# ML estimates for materials that may not exist (not simulated directly)

1. LuBO3 (P-62c): ML-PBE0 (remark: without LO-TO splitting) highest zone-center phonon frequency 1348 cm-1
2. triclinic H12C9N5O3 (P1, No. 1): ML-PBE0 (remark: without LO-TO splitting) highest zone-center phonon frequency 3519 cm-1
3. orthorhombic MoRb2Sb2 (Cmcm, No. 63): ML-r²SCAN+rVV10 (remark: without LO-TO splitting) highest zone-center phonon frequency 263 cm-1
4. Ti4GaN3 (Pnma): ML-r2SCAN (remark: without LO-TO splitting) highest zone-center phonon frequency 626 cm-1
5. triclinic MoO3 (P1, No. 1): ML-r²SCAN+U (remark: without LO-TO splitting) highest zone-center phonon frequency 1036 cm-1
6. triclinic I2NaORb3 (P-1, No. 2): ML-r2SCAN (remark: without LO-TO splitting) highest zone-center phonon frequency 378 cm-1
7. FeN (F-43m): ML-PBEsol+U (remark: without LO-TO splitting) highest zone-center phonon frequency 551 cm-1
8. triclinic GdO4Zr (P-1, No. 2): ML-r2SCAN (remark: without LO-TO splitting) highest zone-center phonon frequency 849 cm-1
9. CdF2 (Pnma): ML-r²SCAN+U (remark: without LO-TO splitting) highest zone-center phonon frequency 405 cm-1
10. trigonal N2Np2Se (P-3m1, No. 164): ML-r2SCAN (remark: without LO-TO splitting) highest zone-center phonon frequency 488 cm-1
11. cubic CoIn2O4 (Fd-3m, No. 227): ML-r2SCAN (remark: without LO-TO splitting) highest zone-center phonon frequency 607 cm-1
12. Ti8Ni3Ru (P4/mmm): ML-r2SCAN (remark: without LO-TO splitting) highest zone-center phonon frequency 336 cm-1
13. trigonal GeO6SbY (P312, No. 149): ML-r2SCAN (remark: without LO-TO splitting) highest zone-center phonon frequency 716 cm-1
14. monoclinic Ba2MgO3 (C2/m, No. 12): ML-r2SCAN (remark: without LO-TO splitting) highest zone-center phonon frequency 549 cm-1
15. InGa7O12 (P-1): ML-r²SCANh (remark: without LO-TO splitting) highest zone-center phonon frequency 785 cm-1
16. Gd2ZrO5 (Pbcm): ML-r2SCAN (remark: without LO-TO splitting) highest zone-center phonon frequency 731 cm-1
17. monoclinic O4Y2Zn (C2/m, No. 12): ML-r2SCAN (remark: without LO-TO splitting) highest zone-center phonon frequency 704 cm-1
18. orthorhombic AcITe (Pmmn, No. 59): ML-r²SCAN+rVV10 (remark: without LO-TO splitting) highest zone-center phonon frequency 137 cm-1
19. NaAgRe2O8 (P4/mbm): ML-r²SCAN+rVV10 (remark: without LO-TO splitting) highest zone-center phonon frequency 1009 cm-1
20. LiCu3TiTe4 (P-43m): ML-r2SCAN (remark: without LO-TO splitting) highest zone-center phonon frequency 347 cm-1
21. Co3F8·2H2O (P-1): ML-r²SCAN+U (remark: without LO-TO splitting) highest zone-center phonon frequency 3775 cm-1
22. tetragonal MgO7Si3 (I-4m2, No. 119): ML-r2SCAN (remark: without LO-TO splitting) highest zone-center phonon frequency 1192 cm-1
23. Na3Sm2YNbAgO9 (P2/c): ML-r2SCAN (remark: without LO-TO splitting) highest zone-center phonon frequency 706 cm-1
24. rhombohedral NaNdSe2 (R-3m, No. 166): ML-r²SCAN+rVV10 (remark: without LO-TO splitting) highest zone-center phonon frequency 189 cm-1